Estimates from a network trained on simulations for possibly hypothetical materials.

1. tetragonal AsGeSe2Zr2 in P-4m2, no. 115: ML-r2SCAN+rVV10 hydrostatic bulk modulus 103 GPa
2. Mg3HfPt2 in Pmc21: ML-r2SCAN hydrostatic bulk modulus 100 GPa
3. hexagonal Al2Hf3MnZr3 in P-62m, no. 189: ML-r2SCAN hydrostatic bulk modulus 102 GPa
4. NdNb3O9 in P21/m: ML-r2SCAN hydrostatic bulk modulus 130 GPa
5. PdRuTeO6 in P-31c: ML-r2SCAN hydrostatic bulk modulus 131 GPa
6. tetragonal InMg2O6P in I4/m, no. 87: ML-r2SCAN hydrostatic bulk modulus 175 GPa
7. Mo6ZnSi in Pm-3: ML-r2SCAN hydrostatic bulk modulus 254 GPa
8. orthorhombic Ag4Sr3Te3 in Amm2, no. 38: ML-r2SCAN hydrostatic bulk modulus 43 GPa
9. rhombohedral AsNiO4Rb in R-3, no. 148: ML-r2SCAN+U hydrostatic bulk modulus 52 GPa
10. monoclinic AgCr4GaSe8 in P2/m, no. 10: ML-r2SCAN hydrostatic bulk modulus 62 GPa
11. LaNi5As3 in Cmcm: ML-r2SCAN hydrostatic bulk modulus 149 GPa
12. tetragonal GeMg5Zn in P4/mmm, no. 123: ML-r2SCAN hydrostatic bulk modulus 49 GPa
13. hexagonal Ge3Mg2O8 in P63mc, no. 186: ML-r2SCAN+U hydrostatic bulk modulus 152 GPa
14. tetragonal O6RbTaTe in P4122, no. 91: ML-r2SCAN hydrostatic bulk modulus 117 GPa
15. Ta3GeS12I2 in Pmma: ML-r2SCAN+rVV10 hydrostatic bulk modulus 22 GPa
16. rhombohedral CdIn4Sb4Te in R3m, no. 160: ML-r2SCAN+rVV10 hydrostatic bulk modulus 45 GPa
17. orthorhombic Ga9Ho3Pt2 in Immm, no. 71: ML-r2SCAN hydrostatic bulk modulus 104 GPa
18. tetragonal Dy8Mg4O21Sr5 in I4/m, no. 87: ML-r2SCAN hydrostatic bulk modulus 131 GPa
19. RbClO4 in Fmmm: ML-r2SCAN hydrostatic bulk modulus 16 GPa
20. Bi3Se4 in Cmmm: ML-r2SCAN+rVV10 hydrostatic bulk modulus 47 GPa
21. orthorhombic Bi3GaS6 in Cmc21, no. 36: ML-r2SCAN+rVV10 hydrostatic bulk modulus 58 GPa
22. tetragonal Ge4ScSn4Ti in P4/m, no. 83: ML-r2SCAN hydrostatic bulk modulus 66 GPa
23. orthorhombic CoNbO4 in Cmcm, no. 63: ML-r2SCAN+U hydrostatic bulk modulus 125 GPa
24. tetragonal As4In2SnZn in I-4, no. 82: ML-r2SCAN hydrostatic bulk modulus 61 GPa